Estimates from a network trained on simulations for real and hypothetical materials (not first-principles results):

[ML-r²SCAN+rVV10] hexagonal K7RbBe2As4 in P-6m2, hexagonal, (10-11) face: ionization potential = 2.15 eV
[ML-DFT (r2SCAN)] monoclinic BaCaLaInO6 in Pc, monoclinic, (010) face: ionization potential = 5.13 eV
[ML-DFT (r2SCAN)] tetragonal K2NaGdHF5 in I4mm, tetragonal, (110) face: ionization potential = 4.85 eV
[ML-DFT (r2SCAN)] cubic MgSnF6 (magnesium hexafluorostannate) in F-43m, cubic, (100) face: ionization potential = 10.27 eV
[ML-DFT (r2SCAN)] tetragonal BaNa2O2 in I41/amd, tetragonal, (001) face: ionization potential = 2.92 eV
[ML-r²SCAN+rVV10] tetragonal KRhSe2 in P4/mbm, tetragonal, (210) face: ionization potential = 4.11 eV
[ML-r²SCAN+rVV10] monoclinic KV3O8 (potassium trivanadate) in P21/m, monoclinic, (10-1) face: ionization potential = 7.26 eV
[ML-DFT (r2SCAN)] AgAs3O8 in P21/m, (10-1) surface: ionization potential = 6.63 eV
[ML-DFT (r2SCAN)] triclinic SrGaS3 in P-1, triclinic, (100) face: ionization potential = 5.53 eV
[ML-DFT (r2SCAN)] Ag2MgGeS4 in Pbca, (010) surface: ionization potential = 5.96 eV
[ML-DFT (r2SCAN)] rhombohedral NdMgAlSiTe2 in R-3m, rhombohedral, (0001) face (remark: 4f levels left out): ionization potential = 5.68 eV
[ML-DFT (r2SCAN)] monoclinic Fe2PtMn2O8 in C2/m, monoclinic, (100) face: ionization potential = 4.94 eV
[ML-DFT (r2SCAN)] SbVO5 in C2/m, (100) surface: ionization potential = 8.69 eV
[ML-r²SCAN+D4] monoclinic Hg2Pb2Br3Cl3 in C2/m, monoclinic, (001) face: ionization potential = 6.81 eV
[ML-r²SCAN+rVV10] orthorhombic Nb2SiO7 in F222, orthorhombic, (311) face: ionization potential = 7.82 eV
[ML-DFT (r2SCAN)] tetragonal AlSbSiSe6 in P42nm, tetragonal, (110) face: ionization potential = 5.80 eV